Calculated results with some random noise added

* TaN, F_int, WC-type: approximate r2SCAN (remark: In r2SCAN a form with the displaced host atom further from the guest, or the host further rearranged, lies up to 1.2 eV below the lowest compact form) migration energy (along [0 0 1]) 3.78 eV
* tetragonal SrTiO3, +2 state of Mn interstitial, unpaired electrons: 3: approximate HSE06 (remark: If the spin changes on the way, to 5 unpaired electrons, the barrier in r2SCAN in the smaller cell could be as low as 1.53 eV) migration barrier (in all three dimensions) 1.87 eV